Values estimated by a neural network for materials that may not exist.

At the ML-r2SCAN meta-GGA level, Ce6BeSi2O13 (space group R-3) shows a bulk modulus B0 of 124 GPa. At the ML-r2SCAN meta-GGA level, Pa6Zn3PIrRh7 (space group Pm-3m) shows a bulk modulus B0 of 160 GPa.